Datasheet — InTe2Au
ML-estimated band gap ........ 0.84 eV
Lab notebook, p. 12: NbCo3O, ML-estimated room-temperature resistivity = 27.2 μΩ cm
Cu2Ge3Se5 (RT): ML-estimated ionization energy = 4.7 eV
The reference value for the ML-estimated lattice constant a of Rb4CuH6O3F (I-42d, tetragonal) is 6.72 Å.